Estimates, from a fitted model

# ML-estimated volume per atom [Å³]; ML-estimated formation enthalpy [eV/atom]
Nd0.57Ba0.43Fe0.75Ni0.25O3: 12.33, -2.54
RbCoVO4: 15.97, -2.13
Dy5Mg5Al12Fe4P6: 17.37, -0.65
Ag5Hg3SI8Br: 33.7, -0.34
Cs3HO: 33.9, -0.89
CsPt7: 18.27, -0.03
Cu2W4BrO12: 14.10, -1.85
TmRuHg: 19.72, -0.42
Ca3SbAl3(SiO7)2 (P321): 11.99, -3.17
ScZn4Fe3O10: 10.86, -2.05
LaSn3N5: 13.65, -0.41
H2C6IrI2Cl: 19.45, 0.09
TbCuP2: 17.12, -0.97
Cu1.6Ag0.4Bi: 18.26, 0.06
Nb(TeCl)2: 26.9, -0.89
monoclinic NaCrAs2O7 (P2_1): 12.41, -1.81